Calculated results with some random noise added

With approximate DFT (r2SCAN), we obtain for F hopping between interstitial positions in monoclinic HfO2 in P2_1/c (1- charge state) a migration barrier within the (1 0 0) plane of 1.75 eV.
Calculations on Ta hopping between interstitial positions in zinc-blende BAs in F-43m (1+ charge state) with approximate hybrid DFT (HSE06) yield a migration barrier in all three dimensions of 2.9 eV.
Calculations on the (La_Hf–Ti_Hf) defect complex in hafnon (HfSiO4) with approximate hybrid DFT (HSE06) yield a donor level (0/+) above Ev of 0.1 eV.
Calculations on Al on Si's site next to Al on Si's site in diamond cubic Si in Fd-3m with approximate hybrid DFT (HSE06) yield an acceptor level (-/0) below Ec of 0.54 eV.
With approximate hybrid DFT (HSE06), we obtain for the (N_O–Va_O) defect complex in rhombohedral LaAlO3 a double donor level (+/2+) above Ev of 1.62 eV.
With approximate DFT (r2SCAN), we obtain for Mg hopping between interstitial positions in β-Ga2O3 in C2/m (2+ charge state) a migration energy barrier along the [0 1 0] direction of 0.83 eV.
Calculations on Nb migration by the vacancy mechanism in Ti in P63/mmc (hcp, on Ti's site, paired with a vacancy of Ti) with approximate DFT (r2SCAN) yield a migration barrier within the (0 0 1) plane of 0.62 eV.
With approximate hybrid DFT (HSE06), we obtain for the (Ga_Mg–Sc_Mg) defect complex in MgO in Fm-3m a transition level (0/2+) above Ev of 5.38 eV.